Surrogate-model predictions

the hexagonal Si$_3$N$_4$(10-10)/loellingite FeAs$_2$(010) interface was studied in ML-r2SCAN+rVV10, where its ideal work of separation (W$_{sep}$) equals 1.2 J/m2.
Within ML-r2SCAN+rVV10, P-3m1 PtSe2(0001) on Fm-3m ThN(111) is found to have an ideal work of separation (W$_{sep}$) of 2.9 J/m2.
the B1 NdTe(100)/orthorhombic Cu$_2$SnTe$_3$(010) interface was studied in ML-r2SCAN+rVV10, where its ideal work of separation (W$_{sep}$) equals 0.8 J/m2.
R-3m LaCuO2(01-12) on Immm CsS(011) was studied in ML-r2SCAN+rVV10, where its ideal work of separation (W$_{sep}$) equals 0.56 J/m2.
the rhombohedral Y$_2$C(0001)/face-centered cubic Ac(111) interface was studied in ML-r2SCAN+rVV10, where its ideal work of separation (W$_{sep}$) equals 1.61 J/m2.
Within ML-r2SCAN+rVV10, I4/mmm NbGa3(101) on Pm-3m ErMg(100) is found to have an ideal work of separation (W$_{sep}$) of 3.02 J/m2.
Within ML-r2SCAN+rVV10, the cubic BP(110)/rutile-type CoF$_2$(100) interface is found to have an ideal work of separation (W$_{sep}$) of 2.46 J/m2.
the cubic YZn(100)/orthorhombic Ti$_6$Ge$_5$(010) interface was studied in ML-r2SCAN+rVV10, where its ideal work of separation (W$_{sep}$) equals 2.78 J/m2.